Task: estimate the ML-r2SCAN+rVV10 result for Zn3In2O4 [No. 164].
Answer: atomisation energy per atom 3.71 eV per atom

Q: What does ML-r2SCAN+rVV10 give for Ca4B3S [No. 160]?
A: The atomisation energy per atom is 4.63 eV per atom.

Q: What does ML-r2SCAN+rVV10 give for SrSeO4 [No. 14]?
A: The atomisation energy per atom is 4.55 eV per atom.

Q: What does ML-DFT (r2SCAN) give for Pd8ZnSe2 [No. 166]?
A: The atomisation energy per atom is 3.81 eV per atom.

Q: What does ML-DFT (r2SCAN) give for ScRuSn2 [I4/mmm]?
A: The atomisation energy per atom is 4.62 eV per atom.

Task: estimate the ML-DFT (r2SCAN) result for V2Co4Au3 [No. 12].
Answer: atomisation energy per atom 4.24 eV per atom

Task: estimate the ML-r2SCAN+rVV10 result for BiZrS2 [No. 166].
Answer: atomisation energy per atom 4.94 eV per atom

Task: estimate the ML-DFT (r2SCAN) result for Sr3Al4Cr2Sb2Au4 [Cm].
Answer: atomisation energy per atom 3.61 eV per atom

Task: estimate the ML-r2SCAN+rVV10 result for Hg2(O2)F6 [Ibam].
Answer: atomisation energy per atom 2.22 eV per atom

Task: estimate the ML-r2SCAN+rVV10 result for MgIn4Bi4Au4Se [Cmmm].
Answer: atomisation energy per atom 3.05 eV per atom

Task: estimate the ML-DFT (r2SCAN) result for NiCo4VS8 [R3m].
Answer: atomisation energy per atom 4.35 eV per atom

Task: estimate the ML-r2SCAN+rVV10 result for Co4Ni3 [P63/m].
Answer: atomisation energy per atom 4.94 eV per atom

Task: estimate the ML-r2SCAN+rVV10 result for BiBeF5 [No. 5].
Answer: atomisation energy per atom 4.54 eV per atom

Q: What does ML-r2SCAN+rVV10 give for CdAl2As2Te [No. 156]?
A: The atomisation energy per atom is 3.38 eV per atom.

Task: estimate the ML-DFT (r2SCAN) result for Sc6Ga17Sb4Te2Au5 [No. 8].
Answer: atomisation energy per atom 3.51 eV per atom

Q: What does ML-DFT (r2SCAN) give for CaIr3Si2 [No. 12]?
A: The atomisation energy per atom is 6.34 eV per atom.

Q: What does ML-DFT (r2SCAN) give for La2Mo2Al [No. 49]?
A: The atomisation energy per atom is 4.69 eV per atom.

Q: What does ML-DFT (r2SCAN) give for Tm2NiSi3 [No. 69]?
A: The atomisation energy per atom is 5.43 eV per atom.

Task: estimate the ML-DFT (r2SCAN) result for CsCo2Al2 [No. 139].
Answer: atomisation energy per atom 3.39 eV per atom

Q: What does ML-DFT (r2SCAN) give for CaIr4Zn2 [No. 136]?
A: The atomisation energy per atom is 5.08 eV per atom.

Task: estimate the ML-DFT (r2SCAN) result for Ni2PtSi [Fm-3m].
Answer: atomisation energy per atom 5.34 eV per atom

Task: estimate the ML-DFT (r2SCAN) result for SiW2O6 [P21/c].
Answer: atomisation energy per atom 6.53 eV per atom

Q: What does ML-DFT (r2SCAN) give for Be4SiC3 [No. 115]?
A: The atomisation energy per atom is 5.49 eV per atom.

Task: estimate the ML-DFT (r2SCAN) result for Ba3Sr13Al8Pd8O48 [Cc].
Answer: atomisation energy per atom 5.12 eV per atom

Task: estimate the ML-r2SCAN+rVV10 result for CsBrCl2 [No. 198].
Answer: atomisation energy per atom 2.54 eV per atom

Task: estimate the ML-r2SCAN+rVV10 result for InNi4Ir2Pd3Au [R3m].
Answer: atomisation energy per atom 4.95 eV per atom

Q: What does ML-r2SCAN+rVV10 give for Sr6Tb3SiTe9Se [P-3m1]?
A: The atomisation energy per atom is 4.51 eV per atom.

Q: What does ML-DFT (r2SCAN) give for LiCoSn [P4/nmm]?
A: The atomisation energy per atom is 3.24 eV per atom.

Q: What does ML-DFT (r2SCAN) give for Ba4ScZn5 [No. 164]?
A: The atomisation energy per atom is 2.07 eV per atom.

Task: estimate the ML-DFT (r2SCAN) result for BaZr4S8 [R-3m].
Answer: atomisation energy per atom 5.66 eV per atom

Task: estimate the ML-DFT (r2SCAN) result for La3Ni2Pd2Ge4 [No. 71].
Answer: atomisation energy per atom 4.95 eV per atom

Q: What does ML-DFT (r2SCAN) give for BaGeO2 [No. 2]?
A: The atomisation energy per atom is 5.13 eV per atom.